Estimated by a model fitted to DFT

Sr(111) on Co-ended CoSi(111) (FeSi structure) | ML-estimated r2SCAN+rVV10 (remark: this method has passed no lab check, and failed one on pairs that react) | ideal work of separation: 2.17 J/m^2
CaPdF6 (01-12)/LiNbO2 (0001) interface | ML-estimated r2SCAN+rVV10 | ideal work of separation: 2.48 J/m^2
Fm-3m NaI(100) on R-3m RbHoO2(0001) | ML-estimated r2SCAN+rVV10 | ideal work of separation: 0.17 J/m^2
ScS (100)/SiO2 (001) [P43212] interface | ML-estimated r2SCAN+rVV10 (remark: this method failed a lab check: work of separation) | ideal work of separation: 2.29 J/m^2
TmTl (111)/rhombohedral InSe (0001) interface | ML-estimated r2SCAN+rVV10 (remark: this method failed a lab check: work of separation) | ideal work of separation: 1.43 J/m^2
ZrSi (010)/SrNbO3 (010) interface | ML-estimated r2SCAN+rVV10 | ideal work of separation: 1.76 J/m^2
La2O2S (0001)/LiI (100) interface | ML-estimated r2SCAN+rVV10 | ideal work of separation: 0.55 J/m^2
P-3m1 Sb2Te(0001) on Pnma MoO3(100) | ML-estimated r2SCAN+rVV10 (remark: this method failed a lab check: work of separation) | ideal work of separation: 0.36 J/m^2
B13C2 (0001)/PdHg (110) interface | ML-estimated r2SCAN+rVV10 | ideal work of separation: 2.37 J/m^2
Y2C (0001)/W2C (010) interface | ML-estimated r2SCAN+rVV10 | ideal work of separation: 3.36 J/m^2
Ti3InN (111)/Ga4GeO8 (20-1) interface | ML-estimated r2SCAN+rVV10 (remark: this method failed a lab check: work of separation) | ideal work of separation: 1.78 J/m^2
ZrRh3 (100)/Er2O2Se (0001) interface | ML-estimated r2SCAN+rVV10 (remark: this method failed a lab check: work of separation) | ideal work of separation: 2.06 J/m^2